# A fitted model's guesses for possibly hypothetical materials

compound, space group, functional, shear modulus G [GPa]
Zr2UCr4N8, Pnma, ML-r2SCAN meta-GGA, 149